Machine-learning estimates, not calculations

formula	space group	case	theory	remark	result
4H-SiC	P63mc	substitutional La on the Si sublattice next to a V_Si vacancy	ML-estimated HSE06	shallow levels aren't counted	ε(0/-1) − E_V 1.41 eV
monoclinic HfO2	-	P on O's site next to interstitial O	ML-HSE06	shallow levels aren't counted	transition level above valence band (+5/+3) 1.44 eV
alpha-quartz SiO2	P3221	Zn replacing a Si atom beside a Sn atom occupying a Si site	ML-estimated HSE06	shallow levels aren't counted	thermodynamic +1/0 level above the valence band 0.34 eV
monoclinic Ga2O3	-	extra, interstitial copper atom next to an extra, interstitial lithium atom	surrogate HSE06	-	binding energy (attraction positive) for Cu_i(+2) + Li_i(+1) → Cu_i–Li_i(+3) -0.56 eV
Al2O3	-	interstitially diffusing Nb, q = +5, corundum	estimated r2SCAN	-	energy barrier for diffusion (excluding formation) 4.71 eV
wurtzite GaN	-	extra, interstitial Na atom beside an O_N substitution	surrogate HSE06	shallow levels aren't counted	distance of the +2/0 level below the conduction band 0.16 eV
silicon	-	nearest-neighbour pair of a single Mn interstitial and Ge substituting for Si	ML-estimated HSE06	-	equilibrium binding energy at the conduction band's bottom 0.02 eV